Task: estimate the ML-r2SCAN+U+rVV10 result for CoIrCl₆ in #1.
Answer: plasma frequency 0.98 eV

Q: What does ML-r²SCAN give for Gd₂Mn₃Zn₃Sn₂Pt₁₁ in #147?
A: The plasma frequency is 3.10 eV.